HfTi₂N₄ (P1̄) was studied in ML-r2SCAN+rVV10, where its incompressibility equals 226 GPa.

Within ML-r2SCAN meta-GGA, the (001) surface of Sr2Zr10PdRhN13 (P4/mmm) is found to have a workfunction of 1.94 eV.

Within ML-PBEsol + spin-orbit coupling, NaGeS (P-3m1) is found to have an electrical resistivity at 300 K of 61 μΩ-cm.

Within ML-r2SCAN meta-GGA, RaP₂C₂ (Pnnm) (remark: without LO-TO splitting) is found to have a highest optical phonon frequency at Γ of 1813 cm-1.

Within ML-r2SCAN with HSE06 band edges, NiBi2 on Ga2AsSb(110) (remark: this method failed a lab check) is found to have an electron barrier height of 0.22 eV.

Se migration by the interstitial mechanism in LaYSb2Se6 (P-1) (path: the easiest) was studied in ML-r2SCAN+rVV10 on a learned potential's paths, where its migration barrier equals 0.56 eV.

Within ML-HSE06 hybrid DFT, MnNb3S6 (P63/mcm) is found to have a predicted energy band gap of 0.00 eV.

Ta3Ni5Ag2Pd3Au4 (R3m) was studied in ML-r2SCAN meta-GGA, where its predicted energy band gap equals 0.00 eV.